A fitted model's guesses for real and hypothetical materials (not first-principles results):

When NbInF6 (space group C2/m) is calculated with ML-r2SCAN+rVV10 shifted to the HSE06 gap, the refractive index n (λ = 589 nm) is 1.68. When Zn7Ba2Si (space group P-4m2) is calculated with ML-r2SCAN meta-GGA, the universal elastic anisotropy index is 1.24.